# Neural-network predictions for real and hypothetical materials (not first-principles results)

[ML-r2SCAN meta-GGA] triclinic Sr2Mg6Ni10Ge3BiP2 (space group #1): estimated band gap = 0.00 eV
[ML-r2SCAN meta-GGA] monoclinic Li2SnSiO4(CO3) (space group #11): estimated band gap = 4.07 eV
[ML-r2SCAN meta-GGA] orthorhombic YHf6GaNiGe3 (space group #65): estimated band gap = 0.00 eV
[ML-r2SCAN meta-GGA] tetragonal Ca2Cu3AgAs4 (space group #115): estimated band gap = 0.00 eV
[ML-r2SCAN meta-GGA] orthorhombic CaPb3Se4 (space group #65): estimated band gap = 0.83 eV
[ML-r2SCAN meta-GGA] monoclinic Ra2AcTeO6 (space group #12): estimated band gap = 0.00 eV
[ML-r²SCAN+U+rVV10] tetragonal Ba2CeMoO6 (space group #87): estimated band gap = 0.97 eV
[ML-r2SCAN meta-GGA] tetragonal Na3FeN2 (space group #113): estimated band gap = 1.09 eV
[ML-r2SCAN meta-GGA] rhombohedral La2ZrCo9 (space group #166): estimated band gap = 0.00 eV
[ML-r2SCAN meta-GGA] cubic La2MgRuSe6 (space group #225): estimated band gap = 0.00 eV
[ML-r2SCAN meta-GGA] trigonal SiMgNi2In2 (space group #164): estimated band gap = 0.00 eV
[ML-r2SCAN meta-GGA] orthorhombic TlCsZrS3 (space group #63): estimated band gap = 1.47 eV